Estimates, from a fitted model

# ML-estimated mean atomic volume [Å³ per atom]; ML-estimated enthalpy of formation ΔH_f [eV/atom]; ML-estimated bulk modulus [GPa]; ML-estimated fusion temperature [K]; ML-estimated thermal conductivity k [W/(cm K)]
K6SrGaSi4H19: 14.44 -0.25 19.2 705 0.0123
Cs4ScBe6Cd4F27: 15.56 -3.23 31.7 1013 0.0117
Te3W2Se4F8O2: 20.7 -1.53 20.4 596 0.0082
LiCr0.75Fe0.25Te2O8: 11.25 -1.53 101 1268 0.0370
Cd0.97Cu0.03O: 13.00 -1.30 146 1558 0.062
Mn0.2Ti0.8: 15.96 -0.09 121 1533 0.121
SrRhB4H3O10: 9.75 -2.16 75 1092 0.0286
SnAs2: 23.0 -0.08 51 813 0.150